Properties predicted by machine learning for known or invented materials (not first-principles results).

Calculations on Bi2SeTe2 (Immm, no. 71) with ML-r²SCAN+rVV10 shifted to the HSE06 gap yield a predicted E_onset − E_g of 0.193 eV.
Calculations on Cs10Na2CdBiI13 (C2/m) with ML-r²SCAN shifted to the HSE06 gap + SOC yield a predicted E_onset − E_g of 0.102 eV.
Calculations on CsInSnCl6 (P312, no. 149) with ML-r²SCAN+rVV10 shifted to the HSE06 gap yield a predicted E_onset − E_g of 0.273 eV.
Calculations on Zr2O3(SO4) (Pmn21, no. 31) with ML-r²SCAN+rVV10 shifted to the HSE06 gap yield a predicted E_onset − E_g of 0.161 eV.
Calculations on Ra2LaNpO6 (P21/c, no. 14) with ML-r²SCAN shifted to the HSE06 gap yield a predicted E_onset − E_g of 0.969 eV.
With ML-r²SCAN shifted to the HSE06 gap, we obtain for RaSi2P2 (P3121, no. 152) a predicted E_onset − E_g of 0.506 eV.
Calculations on Pd4SeSF4 (I41/amd) with ML-r²SCAN+rVV10 shifted to the HSE06 gap yield a predicted E_onset − E_g of 0.256 eV.
With ML-r²SCAN+rVV10 shifted to the HSE06 gap, we obtain for C15H11ClLiN3O4 (P-1, no. 2) a predicted E_onset − E_g of 0.053 eV.
With ML-r²SCAN shifted to the HSE06 gap, we obtain for LiMnGaS4 (P4122, no. 91) a predicted E_onset − E_g of 0.230 eV.
With ML-r²SCAN+rVV10 shifted to the HSE06 gap, we obtain for Ca2MgBi2 (Cmc21, no. 36) a predicted E_onset − E_g of 0.569 eV.
With ML-r²SCAN+rVV10 shifted to the HSE06 gap, we obtain for Rb3MgScHfO6 (P-6c2, no. 188) a predicted E_onset − E_g of 0.285 eV.
Calculations on BaLaYPtO5 (I41/amd, no. 141) with ML-r²SCAN shifted to the HSE06 gap yield a predicted E_onset − E_g of 0.291 eV.